Estimates, from a fitted model

Columns: ML-estimated band gap [electron volts]; ML-estimated atomic volume Ω [Å³]; ML-estimated melting temperature [K]; ML-estimated high-frequency dielectric constant
Sb2Te0.85S2.15 = 1.00 26.8 809 18.5
cadmium manganese chloride Cd0.9Mn0.1Cl2 = 5.11 25.0 821 3.36
Cu1 Pr2 S5 Sb1 = 1.58 21.5 1342 9.4
Cs2Sn3Sb2S9.9Se0.1 = 2.22 28.3 893 6.1
lithium tantalum selenide Li2Ta4Se11 = 0.61 22.1 1337 12.6
Cd1 Hg1 S4 Zr1 (Imma) = 1.77 23.1 1278 7.0
P4 Sn3 = 0.87 22.5 885 14.8
LiAl(SiSe3)2 = 3.11 24.2 1011 5.5
AgCd0.26Ca1.74AlO4 = 3.60 14.05 1689 3.56
holmium silver telluride HoAgTe2 = 1.21 29.1 1370 9.3
Sc4Ti(SeO)4 = 0.26 17.15 1766 7.8
neodymium gadolinium hydride Nd0.15Gd0.85H3 = 2.48 10.32 1320 7.3
B1 Br2 Rb1 S3 Zn2 = 4.74 27.4 870 3.49
strontium calcium tantalum oxide SrCa2TaO6 = 4.58 13.74 2517 3.77
Cl1 In1 O4 Sb2 = 2.79 16.35 1095 4.88
Sm3Fe0.2Au0.8S3O3 = 1.37 17.95 1709 6.5